Predictions of a model fitted to DFT for known or invented materials (not calculations)

## FePt2S4 (space group Pmm2, orthorhombic)
ML-r²SCAN results
root mean square (RMS) electron velocity on the Fermi surface: 2.31 ×10⁵ m/s

## SrCuMn2O5 (space group Pnma, orthorhombic)
ML-r2SCAN+U results
integrated intensity of the strongest infrared absorption band: 1184 km/mol